1. CdNiP2O7 (space group P-1), (010) surface, from the bulk band edges: ML-DFT-HSE06 IP 8.4 eV